monoclinic Ta2O5(100)/cubic Si(110) heterostructure
functional: ML-r2SCAN+rVV10 with HSE06 band edges
valence offset (film less substrate): -3.7 eV

orthorhombic CdP2(100)/tetragonal SrMoO4(001) heterostructure
functional: ML-r2SCAN+rVV10 with HSE06 band edges
valence offset (film less substrate): 3.6 eV

tetragonal Bi2O2Te(103)/cubic NbRuSb(110) heterostructure
functional: ML-r2SCAN+rVV10 with HSE06 band edges
valence offset (film less substrate): -0.1 eV

orthorhombic Cs2P3(111)/monoclinic Zn3Mo2O9(001) heterostructure
functional: ML-r2SCAN+rVV10 with HSE06 band edges
valence offset (film less substrate): 3.3 eV

cubic BaF2(111)/cubic MgTe2(110) heterostructure
functional: ML-r2SCAN+rVV10 with HSE06 band edges
valence offset (film less substrate): -4.8 eV

P-43n Ag3PO4(100) on P213 ZrOS(100)
functional: ML-r2SCAN+rVV10 with HSE06 band edges
valence offset (film less substrate): -0.4 eV

rhombohedral RbSmSe2(10-14)/tetragonal MgF2(100) heterostructure
functional: ML-r2SCAN+rVV10 with HSE06 band edges
remark: 4f levels left out
valence offset (film less substrate): 5.8 eV

cubic BeSe(110)/hexagonal CdSe(10-10) heterostructure
functional: ML-r2SCAN+rVV10 with HSE06 band edges
valence offset (film less substrate): -0.2 eV

hexagonal InN(10-10)/monoclinic SrNb2O6(011) heterostructure
functional: ML-r2SCAN+rVV10 with HSE06 band edges
valence offset (film less substrate): 1.9 eV

orthorhombic antiperovskite Ba3GeO(010)/antiferroelectric PbZrO3(001) heterostructure
functional: ML-r2SCAN+rVV10 with HSE06 band edges
valence offset (film less substrate): 3.2 eV

cubic CuI(111)A/tetragonal ZnP2(001) heterostructure
functional: ML-r2SCAN+rVV10 with HSE06 band edges
valence offset (film less substrate): 0.4 eV

cubic ScN(100)/orthorhombic GeAsSe(001) heterostructure
functional: ML-r2SCAN+rVV10 with HSE06 band edges
valence offset (film less substrate): 1.5 eV

F-43m CuI(100) on F-43m ZnTe(110), fit 2
functional: ML-r2SCAN+rVV10 with HSE06 band edges
valence offset (film less substrate): 0.2 eV

rhombohedral B6As(01-12)/tetragonal ZnSiAs2(101) heterostructure
functional: ML-r2SCAN+rVV10 with HSE06 band edges
valence offset (film less substrate): -1.3 eV

tetragonal CdSnAs2(101)/tetragonal ZnSiAs2(110) heterostructure, fit 2
functional: ML-r2SCAN+rVV10 with HSE06 band edges
valence offset (film less substrate): 0.3 eV

cubic LaAlO3(100)/orthorhombic perovskite BaTiO3(010) heterostructure
functional: ML-r2SCAN+rVV10 with HSE06 band edges
valence offset (film less substrate): 0.2 eV